Approximate values: calculated results with some random noise added.

For the SiGe (Ge content 90.625%)–In0.4375Ga0.5625As0.0625P0.9375 heterointerface grown on Ge(110) (remark: this method failed a lab check: barrier for electrons), approximate HSE06 with spin–orbit coupling gives the barrier height for electrons going from the first layer to the second layer as 0.4 eV.
According to approximate HSE06 with spin–orbit coupling, the barrier height for electrons going from the first layer to the second layer for In0.5Al0.5P/In0.125Al0.375Ga0.5As on GaAs(110) equals 0.21 eV.
According to approximate HSE06 with spin–orbit coupling, the barrier height for electrons going from the first layer to the second layer for the SiGe (Ge content 62.5%)–SiSn (Sn content 3.125%) heterointerface grown on Si0.5Ge0.5(001) equals -0.5 eV.
Property: barrier height for electrons going from the first layer to the second layer; system: the ZnTe–GaPSb (Sb content 75%) heterointerface grown on InAs(110) (remark: this method failed a lab check: barrier for electrons); approximate HSE06 with spin–orbit coupling value: about -1.14 eV.
Method: approximate HSE06 with spin–orbit coupling; property: barrier height for electrons going from the first layer to the second layer; structure: the In0.125Al0.375Ga0.5As0.125P0.875–AlP heterointerface grown on GaP(001); value: -0.2 eV.
Method: approximate dielectric-dependent hybrid with spin–orbit coupling; property: barrier height for electrons going from the first layer to the second layer; structure: NaTaO3/BaTiO3 on NaTaO3(001) (remark: this method failed a lab check: barrier for electrons); value: -0.31 eV.
Entry for AlP/In0.1875Al0.8125P on GaP(110): approximate HSE06 with spin–orbit coupling barrier height for electrons going from the first layer to the second layer = about 0.2 eV.
The approximate HSE06 with spin–orbit coupling functional places the barrier height for electrons going from the first layer to the second layer for the Si0.3125Ge0.59375Sn0.09375–SiGe (Ge content 9.375%) heterointerface grown on Ge(001) at about -0.85 eV.
Within approximate HSE06 with spin–orbit coupling, the barrier height for electrons going from the first layer to the second layer for the InGaP (In content 43.75%)–AlAsP (P content 81.25%) heterointerface grown on Al0.125Ga0.875As(001) comes to -0.33 eV.
This section concerns the MgZnO (Mg content 37.5%)–ZnO heterointerface grown on ZnO(10−10), whose barrier height for electrons going from the first layer to the second layer in approximate HSE06 with spin–orbit coupling is -0.4 eV.
We report the approximate HSE06 with spin–orbit coupling barrier height for electrons going from the first layer to the second layer for the MgSe–ZnCdTe (Zn content 93.75%) heterointerface grown on Hg0.125Mg0.875Se(001) as 0.4 eV.
At the approximate HSE06 with spin–orbit coupling level, the barrier height for electrons going from the first layer to the second layer for the Al0.375Ga0.625As0.875Sb0.125–Ge heterointerface grown on Ge(110) (remark: this method failed a lab check: barrier for electrons) is about -0.1 eV.
If you need the barrier height for electrons going from the first layer to the second layer for the ZnSTe (Te content 87.5%)–CdSTe (Te content 12.5%) heterointerface grown on InP(001), approximate HSE06 with spin–orbit coupling gives about -1.3 eV.
